Surrogate-model predictions

compound, symmetry, case, functional, result
θ-Al₂O₃, No. 12, "V_Al-mediated Nb_Al diffusion, 2- charge state", ML-predicted HSE06 hybrid DFT, migration barrier 2.73 eV
monoclinic Ga₂O₃, -, H-Ni pair (Hᵢ–Niᵢ), estimated HSE06 hybrid DFT, "pair binding energy (neutral defects, positive = bound) 0.26 eV"